According to ML-DFT-r2SCAN, Mg8Zr2Fe15CoMo2 (space group F-43m) has an E_form of 0.11 eV/atom.
According to ML-DFT-r2SCAN, Ca in the Ti matrix (T = 800 K) has a grain-boundary segregation free energy ΔG_seg of -0.31 eV.
According to ML-DD-RSH-CAM with spin-orbit coupling, ZrYSbO6 (space group P312) has an estimated band gap of 6.72 eV.
At the ML-r²SCAN+rVV10 level, EuKBr3 (space group Cmcm) shows an effective hole mass of 36 m_e.